Surrogate-model predictions

* HfO2 (space group Pca21), interstitial Ni as a nearest neighbour of Mg substituting for Hf: ML-estimated HSE06 pair binding energy (Mg_Hf(-2) + Ni_i(+3) → Mg_Hf–Ni_i(+1)) 2.29 eV
* 4H-SiC, As_Si substitutional defect and the Ni_i defect on neighbouring sites: ML-HSE06 binding energy for all-neutral constituents 0.82 eV